Machine-learning estimates, not calculations

Calculations on Mg substituting for Si paired with S substituting for Si in 4H-SiC with estimated HSE06 yield an energy lowering upon pairing, Mg_Si(-2) + S_Si(0) → Mg_Si–S_Si(-2) of 0.61 eV.
With ML-HSE06, we obtain for a single W atom replacing Hf directly beside Cu on the Hf sublattice in baddeleyite-type HfO2 a binding energy (positive if they attract) (Cu_Hf(-3) + W_Hf(-1) → Cu_Hf–W_Hf(-4)) of -0.37 eV.
Calculations on a vacancy of Ga next to interstitial N in hexagonal GaN with ML-estimated HSE06 yield a E_B (neutral) of 4.8 eV.
Calculations on a Cr interstitial beside a C_Al substitution in θ-Al2O3 (C2/m) with ML-predicted HSE06 yield an energy released by the reaction C_Al(+1) + Cr_i(+1) → C_Al–Cr_i(+2) of 0.76 eV.
With ML-estimated HSE06, we obtain for As in place of one Si atom next to an extra, interstitial Cr atom in diamond cubic Si (Fd-3m) a binding energy when E_F lies at mid-gap of -0.41 eV.